Surrogate-model predictions

{"formula": "Cc Ga2Se3(010) on Cmcm AgCuS(010)", "xc": "ML-estimated r2SCAN+rVV10", "interface separation energy [J/m²]": 0.56}
{"formula": "NiSi(011) [Pnma]/Hf3Te2(001) [I4/mmm]", "xc": "ML-estimated r2SCAN+rVV10", "interface separation energy [J/m²]": 0.68}